Surrogate-model predictions.

At the ML-r2SCAN level, Al$_3$BC$_3$ (Pnma, No. 62) shows a predicted a$_V$ (lowest direct gap) of 0.1 eV. According to ML-r2SCAN+rVV10, AsBa$_4$OSb (I4mm, No. 107) has a predicted a$_V$ (lowest direct gap) of 1.7 eV. At the ML-r2SCAN+rVV10 level, Sb2Te3 (P-3m1) shows a predicted a$_V$ (lowest direct gap) of 4.0 eV. According to ML-r2SCAN, CaMgTeO5 (C2/c) has a predicted a$_V$ (lowest direct gap) of -6.7 eV. According to ML-r2SCAN+rVV10, HfTeSe4 (P2/m) has a predicted a$_V$ (lowest direct gap) of 2.1 eV. According to ML-r2SCAN, Na8SnSb4 (Fd-3m) has a predicted a$_V$ (lowest direct gap) of -0.2 eV. According to ML-r2SCAN+U, nickel antimonate (P-31m, No. 162) has a predicted a$_V$ (lowest direct gap) of -2.7 eV. According to ML-r2SCAN+rVV10, tin selenide (P-1, No. 2) has a predicted a$_V$ (lowest direct gap) of 3.7 eV. At the ML-r2SCAN level, As$_4$O$_{12}$Pd (C2/c, No. 15) shows a predicted a$_V$ (lowest direct gap) of -2.9 eV. According to ML-r2SCAN, BiO$_7$ScSr$_2$Zn$_2$ (Ima2, No. 46) has a predicted a$_V$ (lowest direct gap) of 1.1 eV. At the ML-r2SCAN level, Gd$_4$Mo$_4$O$_{11}$ (Pbam, No. 55) shows a predicted a$_V$ (lowest direct gap) of 0.8 eV. According to ML-r2SCAN, B$_{10}$H$_{10}$Mg$_2$ (P6$_4$22, No. 181) has a predicted a$_V$ (lowest direct gap) of 1.0 eV.